(111̄)-oriented MnTa₃Sc₃Y₉Si₃₂ surface [C2/m] / ML-DFT (LDA) / E_surf 1.6 J m⁻²
(301)-oriented Pd₉CuFe₂Mg₄ surface [I4/mmm] / ML-DFT (r2SCAN) / E_surf 1.5 J m⁻²
Zr3O [P-31c], (11-24) surface / ML-DFT (r2SCAN) / E_surf 1.9 J m⁻²
Co11Ni5Ir42Ru7 [I4/mmm], (100) surface / ML-DFT (r2SCAN) / E_surf 2.8 J m⁻²
Ir2VGa [I4/mmm], (213) surface / ML-DFT (r2SCAN) / E_surf 2.3 J m⁻²
(331)-oriented Bi₂Mg₆PN surface [Fm3̄m] / ML-DFT (r2SCAN) / E_surf 0.9 J m⁻²
SrMgPF [P4/nmm], (103) surface / ML-DFT (r2SCAN) / E_surf 0.7 J m⁻²
(100)-oriented Os₄Mg₁₁ surface [Fm3̄m] / ML-DFT (r2SCAN) / E_surf 1.2 J m⁻²
(001)-oriented Ta₂TiB₃ surface [Cmcm] / ML-DFT (r2SCAN) / E_surf 3.6 J m⁻²
(110)-oriented Nb₂LiNaSe₄ surface [P1] / ML-DFT (r2SCAN) / E_surf 0.7 J m⁻²
(201̄)-oriented Sn₂Sc₅Ge₃O₁₅ surface [C2/m] / ML-DFT (r2SCAN) / E_surf 0.5 J m⁻²
(100)-oriented Bi₂NiO₄ surface [Fd3̄m] / ML-r2SCAN+U+rVV10 / E_surf 0.5 J m⁻²